Machine-learning estimates, not calculations

formula	functional	remark	work of separation [J/m²]
film of rhombohedral SrSn2As2(0001) on monoclinic YNbO4(010)	surrogate r2SCAN+rVV10	this method failed a lab check: work of separation	0.3
film of AlB2-type YbSi2(11-20) on cubic InP(111)B	surrogate r2SCAN+rVV10	this method failed a lab check: work of separation	1.4
film of cubic NiMnSb(111) on orthorhombic Co2Si(101)	surrogate r2SCAN+rVV10	-	4.1
film of TiSi2(010) (Fddd) on hexagonal CdS(0001)B	surrogate r2SCAN+rVV10	this method failed a lab check: work of separation	1.1
4H SiC(0001)A on Pnnm RuAs2(010)	surrogate r2SCAN+rVV10	-	3.1
Fd-3m LaRu2(100) on Fm-3m KF(100)	surrogate r2SCAN+rVV10	this method failed a lab check: work of separation	0.6
film of hexagonal Y5Ge3(10-10) on chalcopyrite CuInTe2(110)	surrogate r2SCAN+rVV10	this method failed a lab check: work of separation	1.9
P4132 Nb3Al2C(110) on Fd-3m Bi2Ru2O7(110)	surrogate r2SCAN+rVV10	-	3.8
film of cubic Fe(110) on cubic TaIr3(100)	surrogate r2SCAN+rVV10	-	5.4
film of hexagonal ZrNi3(10-10) on CrB-type TaB(010)	surrogate r2SCAN+rVV10	-	5.4
Mo(110) on Mo-ended Mo3Si(001) (A15 structure)	surrogate r2SCAN+rVV10	this method has passed no lab check, and failed one on pairs that react	4.5
film of orthorhombic TiGe2(111) on fcc Pt(111)	surrogate r2SCAN+rVV10	-	3.4
film of tetragonal Sn(100) on hexagonal Ru(10-10)	surrogate r2SCAN+rVV10	-	3.5
film of hexagonal YGa2(11-20) on hexagonal Co(0001)	surrogate r2SCAN+rVV10	-	3.2
film of cubic SnF3(100) on cubic CdSe(100)	surrogate r2SCAN+rVV10	-	0.5
film of cubic ZrRu(100) on rock-salt CdO(100)	surrogate r2SCAN+rVV10	this method failed a lab check: work of separation	3.6